compound & symmetry & case & theory & remark & result \\
\hline
Ga7AlAs8 & F-43m & Sn on Al's site, in the growth that favours it most & ML-r2SCAN with HSE06 band edges & further charges may be stable & defect formation energy at mid-gap 0.28 eV \\
tetragonal AgAlSi2As4 & I-4 & interstitial As, growth conditions most conducive to defect formation & ML-r2SCAN+rVV10 with HSE06 band edges & further charges may be stable & defect formation energy at mid-gap 2.73 eV \\
orthorhombic AgBiSCl2 & Cmcm & Sn substitutional on Bi, growth conditions most conducive to defect formation & ML-r2SCAN with HSE06 band edges & further charges may be stable & defect formation energy at mid-gap 0.19 eV \\
orthorhombic Ga3AsS3 & Pmm2 & interstitial S, growth conditions most conducive to defect formation & ML-r2SCAN+rVV10 with HSE06 band edges & further charges may be stable & defect formation energy at mid-gap 2.06 eV \\
SrSbO2Br & Cmcm & Sr on Sb's site, in the growth that favours it most & ML-r2SCAN with HSE06 band edges & further charges may be stable & defect formation energy at mid-gap 0.55 eV \\
tetragonal CaZrV2O8 & I-4m2 & Nb substitutional on Zr, growth conditions most conducive to defect formation & ML-r2SCAN with HSE06 band edges & further charges may be stable & defect formation energy at mid-gap 0.43 eV \\
CaLaAgTe3 & P21/m & As on Te's site, in the growth that favours it most & ML-r2SCAN+rVV10 with HSE06 band edges & further charges may be stable & defect formation energy at mid-gap 1.04 eV \\
tetragonal BaMg2Cd2Te5 & P-4m2 & Cd vacancy defect, growth conditions most conducive to defect formation & ML-r2SCAN with HSE06 band edges & further charges may be stable & defect formation energy at mid-gap 0.85 eV \\
orthorhombic Rb2Li14Pb3O14 & Immm & Mg substitutional on Li, growth conditions most conducive to defect formation & ML-r2SCAN with HSE06 band edges & further charges may be stable & defect formation energy at mid-gap 0.45 eV \\
monoclinic MnZn2Hg3Te3Se3 & P21/m & Au substitutional on Zn, growth conditions most conducive to defect formation & ML-r2SCAN+rVV10 with HSE06 band edges & further charges may be stable & defect formation energy at mid-gap 0.52 eV \\
mullite-type Bi2Al4O9 & - & Ca substitutional on Al & an ML model of the study of a defect (r2SCAN, against HSE06's band edges) & further charges may be stable & defect formation energy at mid-gap under the most favorable growth conditions 2.14 eV \\
monoclinic BiAl3S4 & Cc & S on the Al site, growth conditions most conducive to defect formation & ML-r2SCAN+rVV10 with HSE06 band edges & further charges may be stable & defect formation energy at mid-gap 3.24 eV \\
spodumene (LiAlSi2O6) & - & P substitutional on Si, growth conditions most conducive to defect formation & ML-r2SCAN with HSE06 band edges & further charges may be stable & defect formation energy at mid-gap 0.54 eV \\
Zn2Sn2SbP3 & C2 & interstitial H & an ML model of the study of a defect (r2SCAN+rVV10, against HSE06's band edges) & further charges may be stable & defect formation energy at mid-gap under the most favorable growth conditions 1.51 eV \\
orthorhombic CaAl2ThO6 & Pmn21 & Th on the Al site, growth conditions most conducive to defect formation & ML-r2SCAN with HSE06 band edges & further charges may be stable & defect formation energy at mid-gap 3.16 eV \\
triclinic CsZn4Ga5Se12 & P1 & Se vacancy defect, growth conditions most conducive to defect formation & ML-r2SCAN+rVV10 with HSE06 band edges & further charges may be stable & defect formation energy at mid-gap 1.64 eV \\
cubic Pb2YSbO6 & Fm-3m & interstitial O, growth conditions most conducive to defect formation & ML-r2SCAN with HSE06 band edges & further charges may be stable & defect formation energy at mid-gap 1.43 eV \\
CdZnSi2P4 & I-4 & Li on Cd's site & an ML model of the study of a defect (r2SCAN, against HSE06's band edges) & further charges may be stable & defect formation energy at mid-gap under the most favorable growth conditions 0.25 eV \\
trigonal SiC & P3m1 & In substitutional on Si & an ML model of the study of a defect (r2SCAN, against HSE06's band edges) & further charges may be stable & defect formation energy at mid-gap under the most favorable growth conditions 3.38 eV \\
orthorhombic Te2SO7 & Pmn21 & W substitutional on Te, growth conditions most conducive to defect formation & ML-r2SCAN+rVV10 with HSE06 band edges & further charges may be stable & defect formation energy at mid-gap 1.94 eV \\
Li4TaNb3O12 & R3 & Mg on Li's site, in the growth that favours it most & ML-r2SCAN with HSE06 band edges & further charges may be stable & defect formation energy at mid-gap -1.35 eV \\
orthorhombic Ag3NbO2S2 & Cmm2 & Nb on the Ag site, growth conditions most conducive to defect formation & ML-r2SCAN+rVV10 with HSE06 band edges & further charges may be stable & defect formation energy at mid-gap 4.39 eV \\
cubic Mn3BiN & Pm-3m & interstitial N, growth conditions most conducive to defect formation & ML-r2SCAN with HSE06 band edges & further charges may be stable & defect formation energy at mid-gap 2.64 eV \\
tetragonal AgCd2InS4 & I-42m & Ag vacancy defect, growth conditions most conducive to defect formation & ML-r2SCAN with HSE06 band edges & further charges may be stable & defect formation energy at mid-gap 0.74 eV \\
InSiO3 & P-31m & interstitial H, in the growth that favours it most & ML-r2SCAN with HSE06 band edges & further charges may be stable & defect formation energy at mid-gap 1.22 eV \\
Cu2ZnGeS4 & I-42m & Mg on Cu's site & an ML model of the study of a defect (r2SCAN, against HSE06's band edges) & further charges may be stable & defect formation energy at mid-gap under the most favorable growth conditions 0.80 eV \\
monoclinic Ag4CdGe2S7 & Cc & interstitial Li atom & an ML model of the study of a defect (r2SCAN, against HSE06's band edges, with one trapped carrier's self-interaction removed) & further charges may be stable & defect formation energy at mid-gap under the most favorable growth conditions 0.58 eV \\
monoclinic KCoHfS3 & P21/m & F substitutional on S, growth conditions most conducive to defect formation & ML-r2SCAN with HSE06 band edges & further charges may be stable & defect formation energy at mid-gap 1.26 eV \\
tetragonal GeSi3 & P-4m2 & interstitial C atom & an ML model of the study of a defect (r2SCAN, against HSE06's band edges) & further charges may be stable & defect formation energy at mid-gap under the most favorable growth conditions 4.24 eV \\
triclinic PbGeS4 & P-1 & Bi substitutional on Pb, growth conditions most conducive to defect formation & ML-r2SCAN+rVV10 with HSE06 band edges & further charges may be stable & defect formation energy at mid-gap 0.21 eV \\
SrF2 & Fm-3m & Sr vacancy, in the growth that favours it most & ML-r2SCAN with HSE06 band edges & further charges may be stable & defect formation energy at mid-gap -0.84 eV \\
orthorhombic AgInSe2 & Pna21 & In vacancy defect, growth conditions most conducive to defect formation & ML-r2SCAN+rVV10 with HSE06 band edges & further charges may be stable & defect formation energy at mid-gap 2.05 eV \\